These calculated values have been blurred a little, so none is exact

{"compound": "monoclinic HfO2", "system": "nearest-neighbor pair of tantalum substituting for hafnium and silicon substituting for hafnium", "method": "approximate HSE06", "fixed-charge binding energy (q = 0) [eV]": 0.36}
{"compound": "wurtzite GaN", "space_group": "P63mc", "system": "Sn on the Ga sublattice immediately neighbouring the Mn_Ga substitutional defect", "method": "approximate HSE06", "binding energy of the pair in charge state +2 [eV]": -0.48}
{"compound": "argutite (GeO2)", "system": "Sb substituting for Ge with the F-on-O substitution as its nearest neighbour", "method": "approximate HSE06", "binding energy for F_O(+1) + Sb_Ge(+1) + 2 e⁻ → F_O–Sb_Ge(0) [eV]": 0.04}
{"compound": "Hf0.5Zr0.5O2 in hafnia's polar orthorhombic form, with Hf and Zr in alternate (001) planes", "system": "nearest-neighbour pair of a single La atom replacing Zr and the C_O substitutional defect", "method": "approximate HSE06", "charge-neutral pair binding energy [eV]": 3.41}
{"compound": "zinc-blende CdTe", "system": "Cl on Te's site next to interstitial H", "method": "approximate HSE06", "neutral binding energy [eV]": 1.84}
{"compound": "bixbyite In2O3", "system": "Ti-on-In substitution directly beside a single O vacancy", "method": "approximate HSE06", "charge-conserving binding energy for Ti_In(+1) + v_O(+1) + e⁻ → Ti_In–v_O(+1) [eV]": -0.25}
{"compound": "crystalline InGaZnO4, with Ga and Zn ordered in rows", "system": "Hf_In-O_i pair", "method": "approximate HSE06", "binding energy with pair and constituents neutral [eV]": 0.57}
{"compound": "wurtzite AlN", "system": "O atom occupying a N site paired with a N_i interstitial", "method": "approximate HSE06", "remark": "O_N–N_i(+2) is lower with its parts further apart; the host may rearrange around O_N–N_i(+2)", "binding energy (positive if they attract) (O_N(+1) + N_i(+1) → O_N–N_i(+2)) [eV]": -1.2}
{"compound": "beta-Ga2O3", "space_group": "C2/m", "system": "Be_Ga-Zn_Ga complex", "method": "approximate HSE06", "binding energy (positive if they attract) (Be_Ga(-1) + Zn_Ga(-1) → Be_Ga–Zn_Ga(-2)) [eV]": -0.21}
{"compound": "α-quartz SiO2", "system": "one Na atom in an interstitial position next to C substituting for Si", "method": "approximate HSE06", "remark": "the host may rearrange around C_Si–Na_i(-1); C_Si–Na_i can rearrange into a lower defect; the host may rearrange around Na_i(-1)", "binding energy of the -1 complex [eV]": 1.63}
{"compound": "α-Al2O3", "system": "Hf_Al substitution beside Hf at an Al site", "method": "approximate HSE06", "binding energy (positive if they attract) (Hf_Al(0) + Hf_Al(+1) → Hf_Al–Hf_Al(+1)) [eV]": 0.95}
{"compound": "4H-SiC", "system": "silicon at a carbon site beside gallium on the silicon site", "method": "approximate HSE06", "remark": "Ga_Si–Si_C can rearrange into a lower defect", "pair binding energy at total charge 0 [eV]": 1.4}
{"compound": "β-Si3N4", "system": "oxygen atom at an interstitial site beside carbon on the nitrogen site", "method": "approximate HSE06", "charge-neutral pair binding energy [eV]": 2.27}
{"compound": "zinc-blende GaSb", "system": "Te_Sb substitutional defect as a nearest neighbour of H at an interstitial site", "method": "approximate HSE06", "remark": "the host may rearrange around Te_Sb–H_i(0)", "binding energy (positive if they attract) (Fermi level at mid-gap) [eV]": 0.58}
{"compound": "c-BN", "system": "Be on B's site next to Mg on B's site", "method": "approximate HSE06", "complex binding energy, Be_B(-1) + Mg_B(+1) → Be_B–Mg_B(0) [eV]": 0.94}
{"compound": "ZrSiO4", "space_group": "I41/amd", "system": "one N atom in place of a host O atom immediately neighbouring a single P atom replacing Si", "method": "approximate HSE06", "fixed-charge binding energy (q = +1) [eV]": 0.01}